Within ML-r2SCAN with HSE06 band edges, a substitutional O impurity at the P site (O_P) in IrP2 (space group P2_1/c) (remark: further charges may be stable) is found to have a transition level above valence band (+1/0) of 0.8 eV.